{"formula": "PbHfO3/BaZrO3 grown on Sr0.5Pb0.5TiO3(001)", "xc": "an ML model of a dielectric-dependent hybrid + SOC", "remark": "this method failed a lab check", "CBO (BaZrO3 − PbHfO3) [eV]": 0.95}
{"formula": "a-Zn0.6Zr0.4O1.4 gate dielectric on GaN", "xc": "ML-r2SCAN with hybrid band edges", "remark": "a learned potential made the glass; this method failed a lab check", "conduction band offset (Zn0.6Zr0.4O1.4 minus GaN) [eV]": 0.65}
{"formula": "Bi2Te3", "sg": "Pnma, #62", "case": "(3 0 1) surface plane", "xc": "ML-r2SCAN+rVV10", "surface energy [J m-2]": 0.29}
{"formula": "SrCu", "sg": "P63/mmc", "xc": "ML-r2SCAN+rVV10", "remark": "without LO-TO splitting", "highest optical phonon frequency at Γ [cm^-1]": 177}
{"formula": "CdIn31P31Te", "sg": "R3m, #160", "xc": "ML-r2SCAN+rVV10", "hole effective mass m_h* [m_e]": 0.65}
{"formula": "Cd5O4S", "sg": "Pnma, #62", "xc": "ML-r2SCAN meta-GGA", "predicted band gap E_g [eV]": 0.10}
{"formula": "Nb3Os on Ga2AsSb(110)", "xc": "ML-r2SCAN meta-GGA", "interface energy [J m-2]": 0.77}
{"formula": "MgS0.4375Se0.3125Te0.25/GaAs0.5P0.25Sb0.25 on GaAs(001)", "xc": "ML-HSE06 + SOC", "remark": "this method failed a lab check", "CBO (GaAs0.5P0.25Sb0.25 − MgS0.4375Se0.3125Te0.25) [eV]": -0.28}
{"formula": "amorphous Hf0.49In0.1Te0.41", "xc": "ML-r2SCAN with HSE06's shift", "remark": "a learned potential made the glass; this method failed a lab check", "predicted optical gap E_opt from Tauc extrapolation [eV]": 1.94}
{"formula": "Pnma ScAlO3(100) on Pbcn CaNb2O6(100)", "xc": "ML-r2SCAN+rVV10 with HSE06 band edges", "VBO (ScAlO3 − CaNb2O6) [eV]": -0.30}
{"formula": "In2Ga2SbAsP2", "sg": "Fdd2, #43", "xc": "ML-r2SCAN and r2SCAN+rVV10", "electronic dielectric constant": 12.0}
{"formula": "Fe5Au4O2F3", "sg": "P-4m2, #115", "xc": "ML-r2SCAN meta-GGA", "shear modulus μ [GPa]": 28.3}
{"formula": "Sr2SbF", "sg": "Pa-3, #205", "xc": "ML-r2SCAN meta-GGA", "direction-averaged phonon thermal conductivity of the isotopically pure crystal at 300 K from the Boltzmann transport equation with r2SCAN [W/m-K]": 1.52}
{"formula": "Ag2MgZrO4", "sg": "P2/m, #10", "xc": "ML-r2SCAN meta-GGA", "remark": "without LO-TO splitting", "highest optical phonon frequency at Γ [cm^-1]": 678}
{"formula": "Mg2Ge3O8", "sg": "C2/m, #12", "xc": "ML-r2SCAN+rVV10", "direction-averaged phonon thermal conductivity of the isotopically pure crystal at 300 K from the Boltzmann transport equation with r2SCAN [W/m-K]": 19.6}
{"formula": "C6F4IN3", "sg": "P21/c", "xc": "ML-HSE06 hybrid DFT", "predicted band gap E_g [eV]": 3.72}